Surrogate-model predictions

At the estimated r²SCAN+rVV10 level, Pnma SrSnO3(010) on I-4 Cu2ZnSnSe4(100) shows an ideal work of separation of 0.46 J/m^2.
According to estimated r²SCAN+rVV10, P42/nmc Nb4O5(101) on I4/mmm WSi2(001) has an ideal work of separation of 2.39 J/m^2.
At the estimated r²SCAN+rVV10 level, Cmcm Nb2B3(010) on F-43m NbRuSb(110) (remark: this method failed a lab check: work of separation) shows an ideal work of separation of 3.57 J/m^2.
At the estimated r²SCAN+rVV10 level, R-3m KLaO2(0001) on Fm-3m Mg2Si(111) shows an ideal work of separation of 0.2 J/m^2.
According to estimated r²SCAN+rVV10, the Mo3Ga(111)/PdGa(100) interface has an ideal work of separation of 3.43 J/m^2.
According to estimated r²SCAN+rVV10, the Nb2Se3(10-1)/ScGe2(021) interface has an ideal work of separation of 0.63 J/m^2.
According to estimated r²SCAN+rVV10, the BiF3(101)/rhombohedral InSe(0001) interface has an ideal work of separation of 0.26 J/m^2.
According to estimated r²SCAN+rVV10, the Cu2HgGeS4(110)/InGaSb2(001) [zincblende (100)] interface has an ideal work of separation of 0.98 J/m^2.
At the estimated r²SCAN+rVV10 level, the TaTe4(100)/Ti(10-10) interface shows an ideal work of separation of 2.51 J/m^2.
According to estimated r²SCAN+rVV10, the BiTi8O7(010)/RbAgO(101) interface (remark: this method failed a lab check: work of separation) has an ideal work of separation of 1.06 J/m^2.
At the estimated r²SCAN+rVV10 level, the Hf5Si3(0001)/TlInS2(0001) interface (remark: this method failed a lab check: work of separation) shows an ideal work of separation of 1.68 J/m^2.
At the estimated r²SCAN+rVV10 level, the Co2AlSi2(11-20)/Co2MnGa(110) interface shows an ideal work of separation of 3.93 J/m^2.
According to estimated r²SCAN+rVV10, the TaTe4(100)/monoclinic Ga2O3(100) interface (remark: this method failed a lab check: work of separation) has an ideal work of separation of 0.32 J/m^2.
According to estimated r²SCAN+rVV10, the TaIr3(100)/NiSi2(110) interface has an ideal work of separation of 4.57 J/m^2.
At the estimated r²SCAN+rVV10 level, the Mo2N(001)/KBiS2(10-14) interface (remark: this method failed a lab check: work of separation) shows an ideal work of separation of 1.66 J/m^2.
At the estimated r²SCAN+rVV10 level, the ZrGe(110)/ScAl3(100) interface shows an ideal work of separation of 2.14 J/m^2.
According to estimated r²SCAN+rVV10, C2/m Pt3Si(10-1) on Pnma CaSnO3(001) (remark: this method failed a lab check: work of separation) has an ideal work of separation of 1.72 J/m^2.
At the estimated r²SCAN+rVV10 level, the GdScO3(100)/SrTa2O6(001) interface shows an ideal work of separation of 1.65 J/m^2.
At the estimated r²SCAN+rVV10 level, the Ta2GaC(0001)/VIr3(110) interface shows an ideal work of separation of 6.42 J/m^2.
At the estimated r²SCAN+rVV10 level, the orthorhombic BaTiO3(010)/In6S7(100) interface shows an ideal work of separation of 0.69 J/m^2.
At the estimated r²SCAN+rVV10 level, the SnS2(0001)/InSb(110) interface shows an ideal work of separation of 0.21 J/m^2.
According to estimated r²SCAN+rVV10, the CeO2(111)/CuScS2(11-20) interface has an ideal work of separation of 1.07 J/m^2.
According to estimated r²SCAN+rVV10, the Pd(001)/SrO-ended SrTiO3(001) interface (remark: this method failed a lab check: a work of adhesion's change between two substrates) has an ideal work of separation of 1.18 J/m^2.
According to estimated r²SCAN+rVV10, the ferroelectric orthorhombic ZrO2(110)/Cs2ZrCl6(110) interface has an ideal work of separation of 0.43 J/m^2.
According to estimated r²SCAN+rVV10, P4/mbm Nb3B2(100) on Fm-3m Cu(110) has an ideal work of separation of 3.55 J/m^2.
At the estimated r²SCAN+rVV10 level, the Ta(110)/MgWO4(010) interface (remark: this method failed a lab check: a work of adhesion's change between two substrates) shows an ideal work of separation of 1.69 J/m^2.
At the estimated r²SCAN+rVV10 level, the LaTe(100)/TaN(10-10) (P-6m2) interface shows an ideal work of separation of 1.9 J/m^2.
At the estimated r²SCAN+rVV10 level, the Sr3Sn2O7(100)/NiCl2(0001) interface shows an ideal work of separation of 0.34 J/m^2.
At the estimated r²SCAN+rVV10 level, the InP(111)B/Mg2Sn(111) interface shows an ideal work of separation of 1.34 J/m^2.
At the estimated r²SCAN+rVV10 level, the LaRu2(111)/Mo2GaC(0001) interface shows an ideal work of separation of 3.44 J/m^2.
According to estimated r²SCAN+rVV10, the Pa(110)/ZrSe2(0001) interface (remark: this method failed a lab check: work of separation) has an ideal work of separation of 1.93 J/m^2.
According to estimated r²SCAN+rVV10, the NbRh3(110)/Mo(111) interface has an ideal work of separation of 5.43 J/m^2.